crystal  space group  method  phonon cut-off frequency ν$_{max}$ [cm^-1]
LaMg$_2$ScO$_5$  Cmcm  ML-r2SCAN  725
Ca$_3$Cd$_3$SO$_7$  Pnma  ML-r2SCAN  831